Surrogate-model predictions:

formula; symmetry; case; theory; remark; result
amorphous Ta58La23Hf13Te6 oxide; -; -; ML-r2SCAN+rVV10; a learned potential made the glass; ΔEf -3.2 eV atom⁻¹
Rb2AlF5; P4/mmm; Rb vacancy; ML-DFT-HSE06; further charges may be stable; (0/1−) defect level above the top of the valence band 1.4 eV
BeNi on amorphous ZrO2; -; -; ML-DFT-r2SCAN; a learned potential made the glass; unrelaxed W_sep 2.9 J m⁻²
GdCu₂PdF₈; C2/m; -; ML-DFT-HSE06; -; estimated bandgap energy 0.1 eV
glassy Al₀.₆₇Si₀.₂₈La₀.₀₅Ox; -; -; ML-DFT-HSE06; a learned potential made the glass; estimated electronic gap counting tail states 5.5 eV
CaB2O2(OH)4; C2/c; -; ML-DFT-r2SCAN; -; effective hole mass 6 m_0
TePd2Se3O14; P212121; (001) surface; ML-r2SCAN+rVV10; -; E_vac − E_VBM 8.1 eV
monoclinic Y₂SiO₅(20-1)/hexagonal BN(0001) heterostructure; -; -; ML-r2SCAN+rVV10 with HSE06 band edges; -; VBO (film relative to the substrate) -0.9 eV
Ti(0001) in contact with BP(110); -; -; ML-r2SCAN+rVV10 with HSE06 band edges; -; barrier height ΦBn 1.2 eV
yttrium chloride; Pnma; -; ML-r2SCAN+rVV10; -; effective hole mass 2.1 m_0
tetragonal SnO₂(110)/trigonal HfSe₂(0001) heterostructure; -; -; ML-r2SCAN+rVV10 with HSE06 band edges; -; VBO (film relative to the substrate) -2.9 eV
amorphous Pr0.8Ta0.2O1.7 on GaN; -; -; ML-r2SCAN with hybrid band edges; "a learned potential made the glass; this method failed a lab check; 4f levels left out"; CBO (insulator relative to the semiconductor) 1.7 eV
Ti₃WY₂B₄(012) slab; Pm; -; an ML model of the study of adsorption in HSE06+D4 (starting from r2SCAN's structures); -; H adsorption energy (HSE06+D4) -1.5 eV
Ba₃In₂P₄; C2/c; substitutional potassium on the barium site; ML-r2SCAN+rVV10 with HSE06 band edges; further charges may be stable; (0/1−) defect level above the top of the valence band 0.0 eV
NaGeO₂F; Pm; -; ML-DFT-r2SCAN; -; elastic shear modulus 85 GPa
Mg₂InSbN₄; Pmn2₁; substitutional carbon on the nitrogen site; ML-DFT-HSE06; further charges may be stable; (0/1−) defect level above the top of the valence band 1.7 eV
Hg0.25Cd0.5Mg0.25S0.5Se0.375Te0.125/Hg0.25Zn0.25Cd0.5Te on Zn0.03Cd0.97S(110); -; -; ML-HSE06 + SOC; this method failed a lab check; CBO (second layer relative to the first layer) 0.5 eV
trigonal Co₂AlSi₂(0001) on tetragonal CuInS₂(110); -; -; ML-r2SCAN+rVV10; this method failed a lab check; separation work 1.2 J m⁻²
La₂Ni₈Sb; Amm2; -; ML-DFT-r2SCAN; -; bulk modulus B0 128 GPa
GeCoTe₂ (2L); -; -; ML-r2SCAN+rVV10; this method failed a lab check; interfacial work of separation 0.43 J m⁻²
CoInO₃; R-3; -; ML-DFT-HSE06; -; estimated bandgap energy 3.6 eV
HfO₂ with a crystalline TiZrC₂ metal gate; -; -; ML-DFT-r2SCAN; a learned potential made the glass; unrelaxed W_sep 1.8 J m⁻²
Al15In15Si16Sb2Se16; P2/c; -; ML-DFT-r2SCAN; without LO-TO splitting; top zone-centre optical mode 461 cm^-1
β-AlIn₀.₂₅Ga₀.₇₅O₃/β-(Al₀.₇₅Ga₀.₂₅)₂O₃, strained to β-Al₀.₅Ga₁.₅O₃ (001); -; -; an ML model of a dielectric-dependent hybrid + SOC; this method failed a lab check; CBO (second layer relative to the first layer) 0.8 eV